Note: every value here is a machine-learned estimate of the named method's result; none was calculated or measured. Some random noise has been added.

We report the ML-estimated HSE06 vacancy-dopant cluster binding energy (amount by which the neutral cluster lies below all its isolated neutral parts) for a single Mg2Sn2V defect in Ge (Fd-3m) as 4.1 eV.
This section concerns Cu(111) on MoSi-ended Mo3Si(001) (A15 structure) with Ti impurities at 1.2e15 cm⁻² trapped beneath the film (remark: this method has passed no lab check, and failed one on pairs that react), whose relaxed separation work in ML-estimated r2SCAN+rVV10 is 3.5 J/m2.
Entry for an interstitial Ag atom located at the Si(110)/Sr boundary (remark: an idealized interface): ML-estimated r2SCAN segregation energy per atom (most stable interface position minus a position inside the semiconductor) = about -3.00 eV.
With ML-estimated r2SCAN, the relaxed work of separation (cost per unit area of detaching the film, with the impurity on the more favourable face) for the Al(111)/B-ended aluminium diboride-type TaB2(0001) stack with a sheet density of 5.2e14 N atoms per cm² between the layers (remark: not checked against measurements) is about 0.9 J/m².
For a single Hf interstitial directly beside Bi occupying one S site in ZnS, ML-estimated HSE06 gives the binding energy (separated minus paired, all defects neutral) as 3.4 eV.
